Caption: CsCO$_{0.75}$S$_{0.25}$N unit cell. ML-estimated bulk modulus: 17.9 GPa. Caption: CoSiTe$_3$ unit cell. ML-estimated bulk modulus: 35.0 GPa. Caption: Sn$_2$Fe$_3$Mg unit cell. ML-estimated bulk modulus: 86 GPa. Caption: Fe23Pr6 unit cell. ML-estimated bulk modulus: 119 GPa. Caption: Ru$_3$N unit cell. ML-estimated bulk modulus: 257 GPa.